Surrogate-model predictions

{"compound": "NaCl(110)–Pd(111) interface", "method": "surrogate r2SCAN+rVV10", "remark": "this method failed a lab check: a work of adhesion's change between two substrates", "work of separation [J/m²]": 0.7}
{"compound": "I4/mmm WSi2(110) on Fm-3m Ag(111)", "method": "surrogate r2SCAN+rVV10", "work of separation [J/m²]": 2.3}
{"compound": "cubic Pd(100) on hexagonal Sr(101̄1)", "method": "surrogate r2SCAN+rVV10", "work of separation [J/m²]": 2.8}
{"compound": "hexagonal ZrTe(112̄0) on orthorhombic RuSb₂(010)", "method": "surrogate r2SCAN+rVV10", "remark": "this method failed a lab check: work of separation", "work of separation [J/m²]": 1.3}
{"compound": "hexagonal Ti(0001) on cubic KCl(110)", "method": "surrogate r2SCAN+rVV10", "remark": "this method failed a lab check: work of separation", "work of separation [J/m²]": 0.6}
{"compound": "orthorhombic CuSe₂(101) on orthorhombic SrSn(001)", "method": "surrogate r2SCAN+rVV10", "work of separation [J/m²]": 1.6}
{"compound": "hexagonal Ru₇B₃(101̄0) on monoclinic ScNbO₄(010)", "method": "surrogate r2SCAN+rVV10", "remark": "this method failed a lab check: work of separation", "work of separation [J/m²]": 1.3}
{"compound": "P-3m1 SiTe2(0001) on Fd-3m ScNi2(111)", "method": "surrogate r2SCAN+rVV10", "work of separation [J/m²]": 2.8}
{"compound": "cubic SrZrO₃(110) on cubic Cu₃TaTe₄(100)", "method": "surrogate r2SCAN+rVV10", "work of separation [J/m²]": 0.6}
{"compound": "YF₃(001)–Cu(111) interface", "method": "surrogate r2SCAN+rVV10", "remark": "this method failed a lab check: a work of adhesion's change between two substrates", "work of separation [J/m²]": 0.7}
{"compound": "tetragonal MoO₂(101) on cubic ThO₂(110)", "method": "surrogate r2SCAN+rVV10", "remark": "this method failed a lab check: work of separation", "work of separation [J/m²]": 1.3}
{"compound": "hexagonal Nb₅N₆(101̄0) on cubic K₃AuO(100)", "method": "surrogate r2SCAN+rVV10", "remark": "this method failed a lab check: work of separation", "work of separation [J/m²]": 2}